A fitted model's guesses for real and hypothetical materials.

Formula  Functional  Remark  Electron barrier from the first layer into the second [eV]
β-Al0.5In0.25Ga1.25O3/β-AlIn0.25Ga0.75O3 heterostructure, (010) orientation, at the in-plane lattice constant of β-Al0.75In0.5Ga0.75O3  an ML model of a dielectric-dependent hybrid with spin–orbit coupling  this method failed a lab check  0.37
BiScO3/K0.5Na0.5TaO3 heterostructure, (001) orientation, at the in-plane lattice constant of KNbO3  an ML model of a dielectric-dependent hybrid with spin–orbit coupling  this method failed a lab check  -0.49
KNbO3/BiAl0.25Sc0.75O3 heterostructure, (001) orientation, at the in-plane lattice constant of SrZr0.5Ti0.5O3  an ML model of a dielectric-dependent hybrid with spin–orbit coupling  this method failed a lab check  1.10
SrTiO3/Ba0.5Pb0.5TiO3 heterostructure, (001) orientation, at the in-plane lattice constant of K0.5Na0.5NbO3  an ML model of a dielectric-dependent hybrid with spin–orbit coupling  this method failed a lab check  -0.18